| Compound | Space group | System | Functional | Result |
|---|---|---|---|---|
| Dy6Zr23 | Fm-3m, no. 225 | Dy–Zr antisite pair, charge: 0 | ML-DFT (r2SCAN) | energy required to interchange two atoms on nearby lattice sites 0.05 eV |
| VSc7PdAu3 | C2/m | (11-1) surface | ML-RPBE | RPBE adsorption energy of CO -2.48 eV |